a-S0.54As0.46 | ML-r2SCAN+rVV10 (remark: a learned potential made the glass) | modulus of elasticity 15 GPa
amorphous Al33Zr31B21Ta15 oxide | ML-r2SCAN+rVV10 (remark: a learned potential made the glass) | modulus of elasticity 114 GPa
amorphous C94H6 at 2.230 g/cm³ | ML-r2SCAN+rVV10 (remark: a learned potential made the glass) | modulus of elasticity 271 GPa
a-Te0.5Ge0.21In0.18As0.11 | ML-r2SCAN+rVV10 (remark: a learned potential made the glass) | modulus of elasticity 27 GPa
a-Al0.66Sr0.34O1.33 | ML-r2SCAN+rVV10 (remark: a learned potential made the glass) | modulus of elasticity 88 GPa
amorphous Ge38Si17Te45 | ML-r2SCAN+rVV10 (remark: a learned potential made the glass) | modulus of elasticity 33 GPa
a-Al0.54N0.41C0.05 (mass density 2.691 g cm⁻³) | ML-r2SCAN+rVV10 (remark: a learned potential made the glass) | modulus of elasticity 275 GPa
amorphous Cu51Al40La9 oxide | ML-r2SCAN+rVV10 (remark: a learned potential made the glass) | modulus of elasticity 99 GPa
a-Al0.59Ca0.21B0.2O1.4 | ML-r2SCAN+rVV10 (remark: a learned potential made the glass) | modulus of elasticity 95 GPa
amorphous hafnium silicon zirconium oxynitride (Hf0.7Si0.15Zr0.15O1.43N0.38) | ML-r2SCAN+rVV10 (remark: a learned potential made the glass) | modulus of elasticity 146 GPa
a-Se0.54Ga0.23As0.23 | ML-r2SCAN+rVV10 (remark: a learned potential made the glass) | modulus of elasticity 26 GPa
amorphous carbon-hydrogen (87 at.% C and 13 at.% H, mass density 3.365 g cm⁻³) | ML-r2SCAN+rVV10 (remark: a learned potential made the glass) | modulus of elasticity 723 GPa
amorphous C85Tc15 at 2.206 g/cm³ | ML-r2SCAN+rVV10 (remark: a learned potential made the glass) | modulus of elasticity 252 GPa
amorphous W0.55Co0.33Ti0.12 alloy | ML-r²SCAN (remark: a learned potential made the glass; the modulus is about 15% above a fully relaxed glass's) | modulus of elasticity 186 GPa
a-Ge0.4Si0.27S0.22Sb0.11 | ML-r2SCAN+rVV10 (remark: a learned potential made the glass) | modulus of elasticity 64 GPa
a-Si0.48Y0.42Zr0.1O1.79 | ML-r2SCAN+rVV10 (remark: a learned potential made the glass) | modulus of elasticity 95 GPa
amorphous silicon zirconium oxynitride (Si0.67Zr0.33O1.217N0.522) | ML-r2SCAN+rVV10 (remark: a learned potential made the glass) | modulus of elasticity 117 GPa
amorphous Ta47N53 at 2.818 g/cm³ | ML-r2SCAN+rVV10 (remark: a learned potential made the glass) | modulus of elasticity 311 GPa
a-Al0.55Sc0.45Ox | ML-r2SCAN+rVV10 (remark: a learned potential made the glass) | modulus of elasticity 141 GPa
a-Al0.56La0.37Ta0.07O1.57 | ML-r2SCAN+rVV10 (remark: a learned potential made the glass) | modulus of elasticity 101 GPa
a-Te0.7As0.24Ge0.03Se0.03 | ML-r2SCAN+rVV10 (remark: a learned potential made the glass) | modulus of elasticity 19 GPa
amorphous W0.47Ca0.38La0.08Ni0.07 alloy | ML-r²SCAN (remark: a learned potential made the glass; the modulus is about 15% above a fully relaxed glass's) | modulus of elasticity 41 GPa
a-N-Si-C-B (37 at.% Si, 13 at.% C and 9 at.% B, balance N, mass density 2.743 g cm⁻³) | ML-r2SCAN+rVV10 (remark: a learned potential made the glass) | modulus of elasticity 249 GPa
a-Se0.69Al0.23Ti0.08 | ML-r2SCAN+rVV10 (remark: a learned potential made the glass) | modulus of elasticity 28 GPa
a-Te0.37Ge0.26Se0.25S0.12 | ML-r2SCAN+rVV10 (remark: a learned potential made the glass) | modulus of elasticity 18 GPa
amorphous Ti0.54Co0.2Si0.15Sc0.11 alloy | ML-r²SCAN (remark: a learned potential made the glass; the modulus is about 15% above a fully relaxed glass's) | modulus of elasticity 113 GPa
a-Te-Pb (25 at.% Pb, balance Te) | ML-r2SCAN+rVV10 (remark: a learned potential made the glass) | modulus of elasticity 21 GPa
amorphous Al70Y30 oxide | ML-r2SCAN+rVV10 (remark: a learned potential made the glass) | modulus of elasticity 130 GPa
a-Zn0.68Mg0.32Ox | ML-r2SCAN+rVV10 (remark: a learned potential made the glass) | modulus of elasticity 96 GPa
a-Hf0.41Al0.39Mg0.2O1.6 | ML-r2SCAN+rVV10 (remark: a learned potential made the glass) | modulus of elasticity 147 GPa
amorphous Ge65As10Se14S11 | ML-r2SCAN+rVV10 (remark: a learned potential made the glass) | modulus of elasticity 54 GPa
amorphous Ge31Si25Se44 | ML-r2SCAN+rVV10 (remark: a learned potential made the glass) | modulus of elasticity 36 GPa